Surrogate-model predictions

ML-predicted HSE06 gives a Nb_Al substitution beside Li at an Al site in sapphire (Al2O3) (remark: shallow levels aren't counted) a ε(-1/-2) referenced to the valence band edge of 6.06 eV.
ML-HSE06 predicts that Sr substituting for Hf beside Sn on the Hf site in polar orthorhombic HfO2 (remark: shallow levels aren't counted) has a -2/-4 level relative to the VBM of 4.93 eV.